amorphous In47Ga45Ge8 oxide
functional: ML-r²SCAN+rVV10
remark: a learned potential made the glass
gravimetric density: 6.02 g cm⁻³

CaLa<sub>2</sub>Sm<sub>2</sub>Bi<sub>2</sub>O<sub>12</sub> (C2, monoclinic)
functional: ML-r2SCAN
static dielectric constant ε<sub>0</sub>: 18.2

AlN<sub>5</sub> (Cm, monoclinic)
functional: ML-HSE06
predicted bandgap energy: 3.16 eV

amorphous B<sub>0.54</sub>Zr<sub>0.24</sub>Si<sub>0.22</sub>O<sub>1.73</sub>
functional: ML-r²SCAN with HSE06's shift
remark: a learned potential made the glass; this method failed a lab check
predicted Tauc gap: 5.86 eV